Machine-learning estimates, not calculations

cubic BN, Mg occupying one B site directly beside the N monovacancy | surrogate HSE06 (remark: shallow levels aren't counted) | 0/-1 thermodynamic level (from VBM) 4.84 eV
α-quartz SiO2 (P3221), nearest-neighbour pair of a vacant Si site and substitutional C on the O site | estimated HSE06 (remark: shallow levels aren't counted) | transition level for -1/-2 relative to the VBM 5.42 eV
bixbyite In2O3 (Ia-3), C on the O sublattice directly beside a vacant In site | ML-HSE06 (remark: shallow levels aren't counted) | +5/+3 level relative to the VBM 1.32 eV
HfZrO4 (Pc), complex of Cd replacing a Hf atom and Na on the Zr site, an ordered alloy | ML-HSE06 (remark: shallow levels aren't counted) | transition level above valence band (-3/-5) 2.1 eV
2H-MoS2, magnesium in place of one molybdenum atom next to a vacancy on the sulfur site | estimated HSE06 (remark: shallow levels aren't counted) | 0/-1 level, VBM-referenced 0.57 eV
HfO2 (Pca21), Nb at a site normally held by Hf and Be substituting for Hf side by side | ML-estimated HSE06 (remark: shallow levels aren't counted) | ε(+1/-1) − E_V 1.27 eV
rutile SnO2, first-neighbour pair formed by F at a site normally held by O and the Ca_Sn substitutional defect | estimated HSE06 (remark: shallow levels aren't counted) | transition level above valence band (+1/0) 0.58 eV
c-silicon, complex of arsenic on a lattice site and vanadium on a lattice site | ML-predicted HSE06 (remark: shallow levels aren't counted) | (1+/0) defect level above the top of the valence band 0.45 eV
beta-Si3N4 (P63/m), In_Si-Zr_Si pair | ML-HSE06 (remark: shallow levels aren't counted) | transition level for +1/0 relative to the VBM 0.09 eV
cubic ZnSe, Zn vacancy next to the P_Se substitutional defect | estimated HSE06 (remark: shallow levels aren't counted) | position of the +2/+1 level above the VBM 0.26 eV
zircon, ZrSiO4, complex of a Re_Si substitution and the Si vacancy | ML-HSE06 (remark: shallow levels aren't counted) | E(-3/-4) − E_VBM 5.38 eV
3C-SiC (F-43m), Au on C's site next to interstitial Ni | surrogate HSE06 (remark: shallow levels aren't counted) | thermodynamic charge transition level (+1/0) from the valence band 0.84 eV
cubic Y2O3 (Ia-3), nearest-neighbour pair of a single Ca atom replacing Y and Fe substituting for Y | estimated HSE06 (remark: shallow levels aren't counted) | ε(-1/-2) − E_V 3.41 eV
α-Al2O3, interstitial Co beside a Ba_Al substitution | surrogate HSE06 (remark: shallow levels aren't counted) | location of ε(+4/+2) above the valence band edge 0.25 eV
C (Fd-3m), complex of Ge replacing a C atom and H replacing a C atom | ML-estimated HSE06 (remark: shallow levels aren't counted) | 0/-1 charge-state transition energy above the VBM 0.66 eV
A-La2O3, complex of Mg at a La site and an extra, interstitial Li atom | ML-predicted HSE06 (remark: shallow levels aren't counted) | 0/-1 charge-state transition energy above the VBM 5.2 eV